Estimates for ideal, clean interfaces

- ZrSi$_2$(021) [Cmcm]/Sn(100) [I4$_1$/amd] junction: ML-estimated r2SCAN+rVV10 ideal work of separation 1.32 J/m2
- P4/mmm TiAl(001) on P63/mmc InGaO3(0001): ML-estimated r2SCAN+rVV10 (remark: this method failed a lab check: work of separation) ideal work of separation 3.89 J/m2
- Ni$_3$Ge(100) [Pm$\bar{3}$m]/Cr$_2$AlC(0001) [P6$_3$/mmc] junction: ML-estimated r2SCAN+rVV10 ideal work of separation 5.81 J/m2
- Pd$_3$S(001) [Cmcm]/Be(10$\bar{1}$0) [P6$_3$/mmc] junction: ML-estimated r2SCAN+rVV10 ideal work of separation 3.27 J/m2
- Mo(110) [Im$\bar{3}$m]/Al(100) [Fm$\bar{3}$m] junction: ML-estimated r2SCAN+rVV10 ideal work of separation 4.33 J/m2
- Fm-3m ErSb(100) on Pm-3m BaZrO3(110): ML-estimated r2SCAN+rVV10 (remark: this method failed a lab check: work of separation) ideal work of separation 1.12 J/m2
- HfSiO$_4$(100) covered by Os(0001): ML-estimated r2SCAN+rVV10 (remark: this method failed a lab check: a work of adhesion's change between two substrates) ideal work of separation 1.09 J/m2
- AgGaS$_2$(110) [I$\bar{4}$2d]/CaNb$_2$O$_4$(010) [Pbcm] junction: ML-estimated r2SCAN+rVV10 ideal work of separation 1.14 J/m2
- I4/mmm In(001) on Fd-3m NdPt2(100): ML-estimated r2SCAN+rVV10 ideal work of separation 2.48 J/m2
- Pnma NiSi(111) on P63/mmc Er(10-10): ML-estimated r2SCAN+rVV10 ideal work of separation 3.82 J/m2
- Al(001) on LaPO4(001) (monazite structure): ML-estimated r2SCAN+rVV10 (remark: this method failed a lab check: a work of adhesion's change between two substrates) ideal work of separation 0.68 J/m2
- FePt(101) [P4/mmm]/HoTl(110) [Pm$\bar{3}$m] junction: ML-estimated r2SCAN+rVV10 ideal work of separation 3.07 J/m2